a Pd(110) contact to 1L SnO was studied in ML-r2SCAN+rVV10 with HSE06 band edges (remark: this method failed a lab check), where its n-type Schottky barrier equals 2.19 eV.
a Sn(101) contact to 1L PdS2 was studied in ML-r2SCAN+rVV10 with HSE06 band edges (remark: this method failed a lab check), where its n-type Schottky barrier equals 0.49 eV.
a HfTe2 contact to 1L BiOCl was studied in ML-r2SCAN+rVV10 with HSE06 band edges (remark: this method failed a lab check), where its n-type Schottky barrier equals 0.19 eV.
a Ti(11-20) contact to 1L PtS2 was studied in ML-r2SCAN+rVV10 with HSE06 band edges (remark: this method failed a lab check), where its n-type Schottky barrier equals 2.01 eV.
Within ML-r2SCAN+rVV10 with HSE06 band edges, a Cu(100) contact to 1L WS2 (remark: this method failed a lab check) is found to have an n-type Schottky barrier of 0.64 eV.
Within ML-r2SCAN+rVV10 with HSE06 band edges, a Hf(10-10) contact to 1L GaTe (remark: this method failed a lab check) is found to have an n-type Schottky barrier of 1.20 eV.
Within ML-r2SCAN+rVV10 with HSE06 band edges, a Cd(10-10) contact to 1L SnS2 (remark: this method failed a lab check) is found to have an n-type Schottky barrier of 0.14 eV.
Within ML-r2SCAN+rVV10 with HSE06 band edges, an In(001) contact to 1L ZrS3 (remark: this method failed a lab check) is found to have an n-type Schottky barrier of 0.07 eV.